Surrogate-model predictions for materials that may not exist (not first-principles results).

Calculations on Hf2TiP2 (space group P4/mbm) with ML-DFT (r2SCAN) yield an interband ε2 (1.5 eV) of 27.
With ML-DFT (r2SCAN), we obtain for CoPd (space group I41/amd) an interband ε2 (1.5 eV) of 31.
With ML-DFT (r2SCAN), we obtain for hexagonal AuMg2Nb (space group P63/mmc) an interband ε2 (1.5 eV) of 26.
Calculations on Ba2Sc2Si2S (space group I4/mmm) with ML-r2SCAN+rVV10 yield an interband ε2 (1.5 eV) of 13.
With ML-DFT (r2SCAN), we obtain for Nb3B2S (space group P63/mmc) an interband ε2 (1.5 eV) of 25.
Calculations on monoclinic GeSrTe (space group C2/m) with ML-DFT (r2SCAN) yield an interband ε2 (1.5 eV) of 5.4.
Calculations on rhombohedral AuRh2Si (space group R-3m) with ML-DFT (r2SCAN) yield an interband ε2 (1.5 eV) of 22.
With ML-DFT (r2SCAN), we obtain for tetragonal GaPt5Ru4 (space group P4/mmm) an interband ε2 (1.5 eV) of 44.
Calculations on orthorhombic Ca3Sn2Zn3 (space group Cmcm) with ML-DFT (r2SCAN) yield an interband ε2 (1.5 eV) of 25.
Calculations on tetragonal AuGa2 (space group I4/mmm) with ML-DFT (r2SCAN) yield an interband ε2 (1.5 eV) of 24.
With ML-r2SCAN+rVV10, we obtain for tetragonal AsRa2 (space group I4/mmm) an interband ε2 (1.5 eV) of 4.3.
Calculations on hexagonal PuSi2 (space group P6/mmm) with ML-DFT (r2SCAN) yield an interband ε2 (1.5 eV) of 35.
With ML-DFT (r2SCAN), we obtain for cubic Cr3GaO (space group Pm-3m) an interband ε2 (1.5 eV) of 24.
With ML-DFT (r2SCAN), we obtain for HfSr2Ir2MgAl3 (space group Amm2) an interband ε2 (1.5 eV) of 22.
Calculations on CaCu2Sc (space group P4/mmm) with ML-DFT (r2SCAN) yield an interband ε2 (1.5 eV) of 9.
Calculations on orthorhombic Cu4In4Sr3 (space group Immm) with ML-DFT (r2SCAN) yield an interband ε2 (1.5 eV) of 19.
Calculations on CaZr5ScZnO2 (space group Cmcm) with ML-DFT (r2SCAN) yield an interband ε2 (1.5 eV) of 23.
With ML-DFT (r2SCAN), we obtain for orthorhombic Ce3In2Zn3 (space group Cmcm) an interband ε2 (1.5 eV) of 26.
With ML-DFT (r2SCAN), we obtain for triclinic BaCu2HfP2Sb4Zr5 (space group P1) an interband ε2 (1.5 eV) of 18.
With ML-r2SCAN+rVV10, we obtain for K4Sr3Be7Sb3As10 (space group Cmcm) an interband ε2 (1.5 eV) of 2.3.
With ML-DFT (r2SCAN), we obtain for La3Mg3AgPd2 (space group P-62m) an interband ε2 (1.5 eV) of 23.
With ML-DFT (r2SCAN), we obtain for Ca7LuPd8 (space group Pm-3m) an interband ε2 (1.5 eV) of 19.
With ML-DFT (r2SCAN), we obtain for tetragonal Fe2SbSnTi2 (space group I-42d) an interband ε2 (1.5 eV) of 18.
With ML-DFT (r2SCAN), we obtain for orthorhombic N3NbTi6U2 (space group Imm2) an interband ε2 (1.5 eV) of 31.